Surrogate-model predictions

MoP(0001) (P6̄m2)/LiAlSi(110) (F4̄3m) stack by ML-predicted r2SCAN+rVV10 (remark: this method failed a lab check: work of separation) => W_sep 3.4 J/m²
Nb₃B₂(110) (P4/mbm)/Zr₅Si₃(101̄0) (P6₃/mcm) stack by ML-predicted r2SCAN+rVV10 => W_sep 5 J/m²
Pb(111)/PbF₂(110) by ML-predicted r2SCAN+rVV10 (remark: this method failed a lab check: a work of adhesion's change between two substrates) => W_sep 0.3 J/m²
FeSi(110) (P2₁3)/Li₂Te(110) (Fm3̄m) stack by ML-predicted r2SCAN+rVV10 => W_sep 1.2 J/m²
HfRu(110) (Pm3̄m)/LuRh₂(111) (Fd3̄m) stack by ML-predicted r2SCAN+rVV10 => W_sep 4.5 J/m²
NdB₆(111) (Pm3̄m)/LaSe(100) (Fm3̄m) stack by ML-predicted r2SCAN+rVV10 => W_sep 1.2 J/m²
SrTl(100) (Pm3̄m)/CoGe₂(111) (Cmce) stack by ML-predicted r2SCAN+rVV10 => W_sep 1.8 J/m²
NiAl(110)/MoN(0001) by ML-predicted r2SCAN+rVV10 (remark: this method has passed no lab check, and failed one on pairs that react) => W_sep 2.9 J/m²
Cu₃Au(111)/MoN(0001) by ML-predicted r2SCAN+rVV10 (remark: this method has passed no lab check, and failed one on pairs that react) => W_sep 2.3 J/m²
CoPt(001) (P4/mmm)/CuMnAs(100) (P4/nmm) stack by ML-predicted r2SCAN+rVV10 => W_sep 3.7 J/m²
YbSi₂(101̄1) (P6/mmm)/LaCuO₃(112̄0) (R3̄c) stack by ML-predicted r2SCAN+rVV10 => W_sep 4.4 J/m²
P6222 TaGe2(0001) on Im-3m Cs(110) by ML-predicted r2SCAN+rVV10 => W_sep 1 J/m²
ZrTe(101̄1) (P6̄m2)/NiGe(101) (Pnma) stack by ML-predicted r2SCAN+rVV10 => W_sep 2.6 J/m²
K(110) (Im3̄m)/Ni₃Se₂(101̄1) (R32) stack by ML-predicted r2SCAN+rVV10 => W_sep 1.1 J/m²
Im-3m Fe(100) on R-3m Y2C(10-14) by ML-predicted r2SCAN+rVV10 => W_sep 2.5 J/m²
NaBr(110) (Fm3̄m)/Ga₄GeO₈(001) (C2/m) stack by ML-predicted r2SCAN+rVV10 => W_sep 0.4 J/m²